{"formula": "In0.5625Al0.0625Ga0.375As/In0.875Ga0.125As0.625P0.375 heterostructure on InP(001)", "xc": "ML-HSE06 + SOC", "remark": "this method failed a lab check", "electron barrier from the first layer into the second [eV]": 0.0}